Properties predicted by machine learning for possibly hypothetical materials (not simulated directly)

Ta3IrN2Te (R32, No. 155)
functional: ML-DFT-r2SCAN
estimated band gap: 0.00 eV

Fm-3m Cu(111) on Fd-3m Gd2Ti2O7(110)
functional: ML-r2SCAN+rVV10 with HSE06 band edges
remark: this method failed a lab check; 4f levels left out
Schottky barrier to the conduction band: 0.99 eV